{"compound": "Ga2SeO2", "space_group": "Imm2", "system": "at 300 K", "method": "ML-r²SCAN", "isotopically pure lattice thermal conductivity [W/(m K)]": 13.3}
{"compound": "ordered Hg0.5Zn0.5Br2", "space_group": "I-4", "system": "point defect S_Br", "method": "an ML model of the study of a defect (r²SCAN+rVV10, against HSE06's band edges)", "remark": "further charges may be stable", "defect's formation energy in mid-gap, under the growth that favours it [eV]": 1.44}
{"compound": "Zr9Mo4Fe", "space_group": "Pm-3m", "system": "(111) surface", "method": "ML-RPBE", "adsorption energy of H by RPBE [eV]": -0.88}
{"compound": "ScPS4 bilayer", "method": "ML-r²SCAN+rVV10", "remark": "this method failed a lab check", "work of separation [J/m²]": 0.229}
{"compound": "AgC2Se2O6F6", "space_group": "P-1", "system": "(010) surface", "method": "ML-r²SCAN+rVV10", "surface energy [J/m2]": 0.16}
{"compound": "Ni(Ge) alloy at 450 K", "method": "ML-r²SCAN", "free energy of segregation to grain boundaries [eV]": -0.39}
{"compound": "Pt(111)/LaOBr(001) interface", "method": "ML-r²SCAN+rVV10 with HSE06 band edges", "electron barrier [eV]": 2.29}
{"compound": "SrGe", "space_group": "Cmcm", "system": "interchange of one Sr atom and one Ge atom, charge: 0", "method": "ML-r²SCAN", "energy to exchange two nearby atoms [eV]": 4.89}
{"compound": "Ba3Zn4Si4", "space_group": "Immm", "system": "(10-1) surface", "method": "ML-r²SCAN", "work function [eV]": 3.06}
{"compound": "amorphous Hf0.7Ga0.3O1.59N0.18 on monolayer WSe2", "method": "ML-r²SCAN with hybrid band edges", "remark": "a learned potential made the glass; this method failed a lab check", "electron barrier [eV]": 1.19}
{"compound": "AlMo4N5", "space_group": "Pm", "method": "ML-r²SCAN", "plasma frequency [eV]": 3.28}
{"compound": "BaTeSe3", "space_group": "Pnma", "system": "(100) surface", "method": "ML-r²SCAN+rVV10", "surface energy [J/m2]": 0.37}
{"compound": "hafnium germanium aluminum oxynitride glass (Hf0.41Ge0.41Al0.18O1.461N0.299)", "method": "ML-r²SCAN with HSE06's shift", "remark": "a learned potential made the glass; this method failed a lab check", "estimated Tauc gap [eV]": 4.19}
{"compound": "ScInO3", "space_group": "R-3", "system": "Br on O's site, in the growth that favours it most", "method": "ML-r²SCAN with HSE06 band edges", "remark": "further charges may be stable", "formation energy with Fermi level in mid gap [eV]": 2.00}
{"compound": "AlAs/In0.375Al0.375Ga0.25P heterostructure, pseudomorphic on GaAs(001)", "method": "ML-HSE06 + SOC", "remark": "this method failed a lab check", "hole barrier from the first layer into the second [eV]": 0.11}
{"compound": "1L-PtSe2 in contact with Td-WTe2", "method": "ML-r²SCAN+rVV10", "unrelaxed work of separation [J/m²]": 0.27}
{"compound": "amorphous SiO2/HfO2 with a mixed-oxide dipole layer (75% Y, 25% Dy)", "method": "ML-r²SCAN", "remark": "a learned potential made the glass; this method failed a lab check; the HfO2 is largely crystalline", "threshold shift [V]": -0.390}
{"compound": "YCu2Al", "space_group": "Fm-3m", "method": "ML-r²SCAN", "plasma frequency [eV]": 5.12}
{"compound": "Sn0.6Mg0.4O1.6 glass", "method": "ML-r²SCAN+rVV10", "remark": "a learned potential made the glass", "Young's modulus [GPa]": 131}
{"compound": "Th15NbGe16", "space_group": "Cm", "method": "ML-LDA", "shear modulus [GPa]": 43.9}
{"compound": "LiCaDyV2O8", "space_group": "P31c", "method": "ML-r²SCAN", "electronic permittivity": 3.65}
{"compound": "ErGa3 on top of Ge(110)", "method": "ML-r²SCAN", "interface energy [J/m²]": 0.46}
{"compound": "chalcopyrite SnMgSb2", "system": "(110) surface, from the bulk band edges", "method": "ML-r²SCAN+rVV10", "ionization energy [eV]": 4.94}
{"compound": "PbCd2F8", "space_group": "I-42m", "method": "ML-r²SCAN", "mean electron effective mass [m_e]": 0.49}